Estimates for ideal, clean interfaces

compound, theory, remark, result
P-31m Li2ZrF6(10-10) on P3121 AlAsO4(10-12), ML-estimated r²SCAN+rVV10, -, work per unit area to separate the interface into two free surfaces 0.63 J m⁻²
P63/mmc NbSe2(0001) on Fd-3m YNi2(111), ML-estimated r²SCAN+rVV10, -, work per unit area to separate the interface into two free surfaces 2.63 J m⁻²
F-43m GaAs(110) on Pm-3m Ca3BiN(110), ML-estimated r²SCAN+rVV10, -, work per unit area to separate the interface into two free surfaces 0.8 J m⁻²
P2₁/c Ba₂TiO₄(001) on a P6₃mc PbI₂(0001) [4H polytype] substrate, ML-estimated r²SCAN+rVV10, -, work per unit area to separate the interface into two free surfaces 0.34 J m⁻²
P4₂/mnm IrO₂(110) on a P4/mmm PdHg(101) substrate, ML-estimated r²SCAN+rVV10, -, work per unit area to separate the interface into two free surfaces 1.63 J m⁻²
Fdd2 PdF4(010) on P212121 BaGeO3(001), ML-estimated r²SCAN+rVV10, -, work per unit area to separate the interface into two free surfaces 1.35 J m⁻²
ZrO₂(110) (polar orthorhombic hafnia structure)–Pt(111) interface, ML-estimated r²SCAN+rVV10, this method failed a lab check: a work of adhesion's change between two substrates, reversible work per unit area to separate the interface into two free surfaces 1.65 J m⁻²
Fd-3m LiZn(111) on a Pm-3m NdZn(100) substrate, ML-estimated r²SCAN+rVV10, -, work per unit area to separate the interface into two free surfaces 1.75 J m⁻²
I4/mmm ZrH2(101) on C2/m TaSb2(10-1), ML-estimated r²SCAN+rVV10, -, work per unit area to separate the interface into two free surfaces 1.38 J m⁻²
Cmcm Pd₃S(111) on an Im-3m Na(100) substrate, ML-estimated r²SCAN+rVV10, -, work per unit area to separate the interface into two free surfaces 1.56 J m⁻²
Cmcm YGe(010) on a Fm-3m TiC(100) substrate, ML-estimated r²SCAN+rVV10, -, work per unit area to separate the interface into two free surfaces 1.92 J m⁻²
Fm-3m Ac(111) on a Pnma LaYO₃(100) substrate, ML-estimated r²SCAN+rVV10, this method failed a lab check: work of separation, work per unit area to separate the interface into two free surfaces 1.36 J m⁻²
SrMoO₄(001) (scheelite type)–Sb(0001) interface, ML-estimated r²SCAN+rVV10, this method failed a lab check: a work of adhesion's change between two substrates, reversible work per unit area to separate the interface into two free surfaces 0.27 J m⁻²
Pnma CaH₂(001) on a P-3m1 La₂O₃(0001) substrate, ML-estimated r²SCAN+rVV10, -, work per unit area to separate the interface into two free surfaces 0.99 J m⁻²
P-31m BaSb₂O₆(10-12) on an I-42d ZnGeP₂(100) substrate, ML-estimated r²SCAN+rVV10, -, work per unit area to separate the interface into two free surfaces 1.87 J m⁻²
Fd-3m SrPd₂(110) on a Cmcm Nb₂B₃(010) substrate, ML-estimated r²SCAN+rVV10, -, work per unit area to separate the interface into two free surfaces 3.22 J m⁻²